Machine-learning estimates, not calculations

Calculations on cubic Co$_{2}$MnGa(110) deposited on tetragonal Nb$_{3}$Si$_{2}$(100) with surrogate r2SCAN+rVV10 yield a work per unit area to separate the interface into two free surfaces of 3.95 J m-2.
With surrogate r2SCAN+rVV10, we obtain for β-Mn-type Mo$_{3}$Al$_{2}$C(100) deposited on tetragonal Nb$_{4}$N$_{5}$(001) a work per unit area to separate the interface into two free surfaces of 3.56 J m-2.
With surrogate r2SCAN+rVV10, we obtain for Au(001)/Ni$_{2}$Si(100) (remark: this method has passed no lab check, and failed one on pairs that react) a reversible work per unit area to separate the interface into two free surfaces of 2.68 J m-2.
With surrogate r2SCAN+rVV10, we obtain for cubic SrTe(100) deposited on monoclinic Ba$_{3}$P$_{14}$(010) a work per unit area to separate the interface into two free surfaces of 0.29 J m-2.
Calculations on cubic SrTl(111) deposited on hexagonal close-packed Os(0001) with surrogate r2SCAN+rVV10 yield a work per unit area to separate the interface into two free surfaces of 2.59 J m-2.
With surrogate r2SCAN+rVV10, we obtain for Na(110)/YB-terminated YB$_{2}$(11$\bar{2}$1) (remark: this method has passed no lab check, and failed one on pairs that react) a reversible work per unit area to separate the interface into two free surfaces of 0.94 J m-2.
Calculations on B2 NdCd(100) deposited on tetragonal CoGa$_{3}$(001) with surrogate r2SCAN+rVV10 yield a work per unit area to separate the interface into two free surfaces of 3.03 J m-2.
With surrogate r2SCAN+rVV10, we obtain for orthorhombic CrB(111) deposited on rhombohedral Ba$_{2}$NF(01$\bar{1}$2) (remark: this method failed a lab check: work of separation) a work per unit area to separate the interface into two free surfaces of 0.89 J m-2.
Calculations on face-centered cubic Rh(111) deposited on inverse perovskite Ti$_{3}$AlN(110) with surrogate r2SCAN+rVV10 yield a work per unit area to separate the interface into two free surfaces of 5.72 J m-2.
Calculations on P6322 Ni3N(11-21) on P42/mnm MoO2(100) with surrogate r2SCAN+rVV10 yield a work per unit area to separate the interface into two free surfaces of 1.53 J m-2.
With surrogate r2SCAN+rVV10, we obtain for orthorhombic ScGe$_{2}$(021) deposited on delafossite PtCoO$_{2}$(01$\bar{1}$2) a work per unit area to separate the interface into two free surfaces of 2.09 J m-2.
With surrogate r2SCAN+rVV10, we obtain for cubic NaF(100) deposited on tetragonal AgAlS$_{2}$(110) a work per unit area to separate the interface into two free surfaces of 0.43 J m-2.
Calculations on cubic InSb(100) deposited on chalcopyrite-type ZnSnSb$_{2}$(100) with surrogate r2SCAN+rVV10 yield a work per unit area to separate the interface into two free surfaces of 1.18 J m-2.
Calculations on P21/c Pt5Se4(001) on I4/mcm Zr2Ni(211) with surrogate r2SCAN+rVV10 yield a work per unit area to separate the interface into two free surfaces of 3.14 J m-2.
With surrogate r2SCAN+rVV10, we obtain for orthorhombic LaAsTe(001) deposited on tetragonal Ba$_{2}$HfS$_{4}$(110) a work per unit area to separate the interface into two free surfaces of 0.76 J m-2.
Calculations on olivine-type BeAl$_{2}$O$_{4}$(010) deposited on monoclinic NdPO$_{4}$(010) with surrogate r2SCAN+rVV10 yield a work per unit area to separate the interface into two free surfaces of 1.12 J m-2.